Within ML-r2SCAN+U+rVV10, Sr2PbMnBr8 in P2/m, #10 is found to have an electron effective mass m* of 1.5 m₀.
C22H30N4O12Sn3 in P-1, #2 was studied in ML-r2SCAN+rVV10, where its electron effective mass m* equals 9 m₀.
Within ML-r2SCAN+rVV10, Tl2ThTe3 in Pnma, #62 is found to have an electron effective mass m* of 0.9 m₀.
Nb3Tl6SCl12 in P4/mnc, #128 was studied in ML-r2SCAN+rVV10, where its electron effective mass m* equals 4 m₀.
Within ML-r2SCAN+rVV10, C16H16BrNO2 in P-1, #2 is found to have an electron effective mass m* of 7 m₀.
Within ML-r2SCAN+rVV10, Er(BrO3)3 in P21/c is found to have an electron effective mass m* of 3 m₀.
RaPbTi2O6 in Amm2 was studied in ML-r²SCAN, where its electron effective mass m* equals 1.1 m₀.
CePuH2Se2Br5 in Cc was studied in ML-r2SCAN+rVV10, where its electron effective mass m* equals 42 m₀.
Within ML-r2SCAN+rVV10, C4H4CdCl2N6 in C2/c, #15 is found to have an electron effective mass m* of 5 m₀.
Within ML-r2SCAN+rVV10, NaLi2IBr6 in R3 is found to have an electron effective mass m* of 3 m₀.
Within ML-r2SCAN+rVV10, As18H8Se6 in P2_1/c, #14 is found to have an electron effective mass m* of 1.0 m₀.
Within ML-r²SCAN, TmMo2SbO9 in C2/c, #15 is found to have an electron effective mass m* of 3 m₀.